To the reader: each result here is what a machine-learned model estimates the named functional would give, not a calculation or measurement. Some random noise has been added.

As for Sr on Ge's site next to interstitial Ni in diamond-cubic Ge (Fd-3m), the binding energy Eb (> 0 is attractive) for neutral pair from neutral constituents with estimated HSE comes out at 1.7 eV.
The estimated r²SCAN prediction for the relaxed work of adhesion of the Cr(110)/LiTaO3(10-10) interface with O at a dose of 6.4e14 cm^-2 (remark: not checked against measurements) is 1.00 J m⁻².
Density functional theory with estimated r²SCAN+rVV10 puts the work of separation (relaxed, with the impurity staying on whichever surface gives the lower energy) for Co(0001) on TiN(110) with an amount of P equivalent to 0.17 ML trapped beneath the film (remark: this method has passed no lab check, and failed one on pairs that react) at 2.5 J m⁻².
Applied to an interstitial Al atom attached to a dopant-vacancy complex of composition SV in germanium (remark: all defects neutral), estimated HSE gives the binding energy of the added interstitial as 4.6 eV.
In estimated HSE, the binding energy of the complex for neutral defects (positive = bound) associated with the C interstitial complexed with the Pt interstitial (C(i)–Pt(i)) in zinc blende Si0.5Ge0.5 (an ordered alloy) is about 1.2 eV.
In the case of one Cr atom in an interstitial position at the buried interface of Rh2Si-covered Si(111) (remark: an idealized interface), the dopant segregation energy (positive if the dopant prefers the semiconductor interior to every interface site) from estimated r²SCAN is about -1.71 eV.
For the interfacial dopant segregation energy of the GdSi2/Si(100) interface with interstitial Hf (remark: an idealized interface), estimated r²SCAN yields -3.06 eV.
The estimated HSE incremental binding energy (separate cluster and interstitial minus the combined complex, all neutral) for an extra S atom between lattice sites attached to a vacancy decorated with one Se on adjacent substitutional sites in diamond cubic Si is about 4.7 eV.
Estimated HSE puts the capture energy (drop in energy on adding one neutral interstitial to the neutral cluster) for the vacancy-centred GeV cluster in diamond cubic Si (Fd-3m) after capturing interstitial Mn at 3.56 eV.
